Machine-learning estimates (not simulated directly)

RuAgZn2 (P4/mmm, no. 123) by ML-DFT-r2SCAN -> elastic constant (C12) 107 GPa
La2Pd3Ag (Pnma, no. 62) by ML-DFT-PBEsol -> density 9.1 g/cm³
Nb3ZnSi2NiAu2 (C2/m, no. 12) by ML-DFT-r2SCAN -> mean sound speed 3.02 km/s
U3NiSn3Rh2 (P2_1/c, no. 14) by ML-DFT-r2SCAN -> interband ε2 (5 eV) 10.2